A fitted model's guesses (not calculations):

Ca9Ga2Se7O8 in P-1 by ML-r2SCAN+rVV10 shifted to the HSE06 gap → ideal solar cell efficiency for a 0.5 μm thick absorber with direct absorption only 10.4 %
Zn2(BO3)Br in R-3c by ML-r2SCAN shifted to the HSE06 gap → ideal solar cell efficiency for a 0.5 μm thick absorber with direct absorption only 0.0 %
Na3CuGeTe7 in P63 by ML-r2SCAN+rVV10 shifted to the HSE06 gap → ideal solar cell efficiency for a 0.5 μm thick absorber with direct absorption only 27.6 %
NaBi2Sb3H2C6O10 in P2_1/m by ML-r2SCAN+rVV10 shifted to the HSE06 gap → ideal solar cell efficiency for a 0.5 μm thick absorber with direct absorption only 6.6 %
potassium indium gallium chloride KInGaCl6 in C2 by ML-r2SCAN+rVV10 shifted to the HSE06 gap → ideal solar cell efficiency for a 0.5 μm thick absorber with direct absorption only 0.8 %
Fr2RbTiOCl5 in I4mm by ML-r2SCAN shifted to the HSE06 gap → ideal solar cell efficiency for a 0.5 μm thick absorber with direct absorption only 0.1 %
C26H32Zn2Nb6O12 in P-1 by ML-r2SCAN+rVV10 shifted to the HSE06 gap → ideal solar cell efficiency for a 0.5 μm thick absorber with direct absorption only 6.7 %
RbGd2Cr3Si2Se11 in P1 by ML-r2SCAN shifted to the HSE06 gap → ideal solar cell efficiency for a 0.5 μm thick absorber with direct absorption only 23.7 %
Tl9SbSBr6Cl12 in Pmmn by ML-r2SCAN shifted to the HSE06 gap + spin-orbit coupling → ideal solar cell efficiency for a 0.5 μm thick absorber with direct absorption only 14.4 %
barium palladium oxide Ba3PdO5 in R3m by ML-r2SCAN shifted to the HSE06 gap → ideal solar cell efficiency for a 0.5 μm thick absorber with direct absorption only 10.7 %
Pb12H12N2O7 in P2_12_12 by ML-r2SCAN+rVV10 shifted to the HSE06 gap → ideal solar cell efficiency for a 0.5 μm thick absorber with direct absorption only 9.2 %
Fr2SnS2 in P212121 by ML-r2SCAN shifted to the HSE06 gap → ideal solar cell efficiency for a 0.5 μm thick absorber with direct absorption only 7.6 %
lead hafnium oxide PbHfO4 in I4_1md by ML-r2SCAN shifted to the HSE06 gap → ideal solar cell efficiency for a 0.5 μm thick absorber with direct absorption only 5.5 %
C13H9PaO6 in P-1 by ML-r2SCAN+rVV10 shifted to the HSE06 gap → ideal solar cell efficiency for a 0.5 μm thick absorber with direct absorption only 1.2 %
ordered Al0.5Ga0.5As0.5P0.5 in I-42d by ML-r2SCAN shifted to the HSE06 gap → ideal solar cell efficiency for a 0.5 μm thick absorber with direct absorption only 6.7 %
ScW(AlO4)2 in C2/m by ML-r2SCAN+U shifted to the HSE06 gap → ideal solar cell efficiency for a 0.5 μm thick absorber with direct absorption only 19.3 %
beryllium tin sulfide BeSn3S5 in P-3 by ML-r2SCAN shifted to the HSE06 gap → ideal solar cell efficiency for a 0.5 μm thick absorber with direct absorption only 19.4 %
FrPuNiRuF10 in P2_1 by ML-r2SCAN shifted to the HSE06 gap → ideal solar cell efficiency for a 0.5 μm thick absorber with direct absorption only 6.3 %
NaTi2Si3N7 in Ima2 by ML-r2SCAN shifted to the HSE06 gap → ideal solar cell efficiency for a 0.5 μm thick absorber with direct absorption only 7.6 %
ordered AgGe0.5Si0.5Se2 in Pmn2_1 by ML-r2SCAN+rVV10 shifted to the HSE06 gap → ideal solar cell efficiency for a 0.5 μm thick absorber with direct absorption only 17.5 %
RbAg5Br2Cl4 in Amm2 by ML-r2SCAN+rVV10 shifted to the HSE06 gap → ideal solar cell efficiency for a 0.5 μm thick absorber with direct absorption only 3.1 %
silver niobium oxide AgNbO4 in P2_1/c by ML-r2SCAN shifted to the HSE06 gap → ideal solar cell efficiency for a 0.5 μm thick absorber with direct absorption only 23.8 %
aluminum chromium tungsten oxide AlCrWO6 in R3 by ML-r2SCAN+U shifted to the HSE06 gap → ideal solar cell efficiency for a 0.5 μm thick absorber with direct absorption only 1.5 %
lanthanum aluminum selenide La3AlSe6 in Cmc2_1 by ML-r2SCAN+rVV10 shifted to the HSE06 gap → ideal solar cell efficiency for a 0.5 μm thick absorber with direct absorption only 6.1 %